| formula | space group | system | theory | formation energy E<sub>f</sub> [eV] |
|---|---|---|---|---|
| Ca4MgBeSb2Se3 | R3m | neutral Se vacancy, Se-rich | ML-r2SCAN+rVV10 | 5.24 |